Surrogate-model predictions

{"formula": "antiperovskite Ti3AlC(100) deposited on hexagonal V2AlC(0001)", "xc": "ML-predicted r2SCAN+rVV10", "ideal work of separation (W_sep) [J/m^2]": 4.67}
{"formula": "cubic AlP(111)A deposited on α-GaGeTe(0001)", "xc": "ML-predicted r2SCAN+rVV10", "ideal work of separation (W_sep) [J/m^2]": 0.43}